amorphous Y52Nb36Fe8La4 oxide | ML-r2SCAN+rVV10 (remark: a learned potential made the glass) | density: 5.20 g/cc
ScMn<sub>3</sub>N<sub>4</sub> (Cmmm, No. 65) | ML-GGA-PBEsol | electron-phonon resistivity at 300 K: 51 μΩ cm
Ge<sub>30</sub>Ga<sub>15</sub>Se<sub>55</sub> glass | an ML model of a learned potential | density: 4.66 g/cc
gallium (Pm-3n, No. 223), isolated In solute atom | ML-r²SCAN | heat of solution ΔH<sub>sol</sub> from the pure element: 0.48 eV